Rough figures, taken from calculations and perturbed at random

formula & space group & case & method & remark & result \\
\hline
GaN & - & interstitial hydrogen atom next to an interstitial hydrogen atom (H$_{i}$–H$_{i}$) & approximate hybrid DFT (HSE06) & - & association energy (energy released on pairing) for H$_{i}^{•}$ + H$_{i}^{•}$ -> (H$_{i}$–H$_{i}$)$^{••}$ -0.34 eV \\
wurtzite ZnO & P63mc & Mg on Zn's site next to N on O's site & approximate hybrid DFT (HSE06) & - & association energy (energy released on pairing) for Mg$_{Zn}^{×}$ + N$_{O}^{×}$ -> (Mg$_{Zn}$–N$_{O}$)$^{×}$ -0.22 eV \\
4H-SiC & P63mc & Be on Si's site next to Sc on Si's site & approximate hybrid DFT (HSE06) & Be_Si–Sc_Si can rearrange into a lower defect & association energy (energy released on pairing) for Be$_{Si}^{×}$ + Sc$_{Si}^{×}$ -> (Be$_{Si}$–Sc$_{Si}$)$^{×}$ 0.88 eV \\
sapphire (Al$_2$O$_3$) & - & carbon substituting for oxygen next to zirconium substituting for aluminum (CO–ZrAl) & approximate hybrid DFT (HSE06) & - & association energy (energy released on pairing) for C$_{O}$′′ + Zr$_{Al}^{•}$ -> (C$_{O}$–Zr$_{Al}$)′ 2.02 eV \\
monoclinic ZrO$_2$ & P2$_1$/c & aluminum substituting for zirconium next to calcium substituting for zirconium (AlZr–CaZr) & approximate hybrid DFT (HSE06) & the host may rearrange around Al_Zr–Ca_Zr(+1); a lower state of Al_Zr–Ca_Zr(+1) may be missing; the host may rearrange around Al_Zr(+1); the host may rearrange around Ca_Zr(0) & association energy (energy released on pairing) for Al$_{Zr}^{•}$ + Ca$_{Zr}^{×}$ -> (Al$_{Zr}$–Ca$_{Zr}$)$^{•}$ 1.05 eV \\
AlN & - & hafnium substituting for aluminum next to zirconium substituting for aluminum (HfAl–ZrAl) & approximate hybrid DFT (HSE06) & - & association energy (energy released on pairing) for Hf$_{Al}^{×}$ + Zr$_{Al}$′ -> (Hf$_{Al}$–Zr$_{Al}$)′ 1.56 eV \\
monoclinic HfO$_2$ & P2$_1$/c & scandium substituting for hafnium next to yttrium substituting for hafnium (ScHf–YHf) & approximate hybrid DFT (HSE06) & - & association energy (energy released on pairing) for Sc$_{Hf}^{×}$ + Y$_{Hf}^{×}$ -> (Sc$_{Hf}$–Y$_{Hf}$)$^{×}$ 0.58 eV \\
beta-Ga$_2$O$_3$ & C2/m & titanium substituting for gallium next to zinc substituting for gallium (TiGa–ZnGa) & approximate hybrid DFT (HSE06) & - & association energy (energy released on pairing) for neutral defects 3.29 eV \\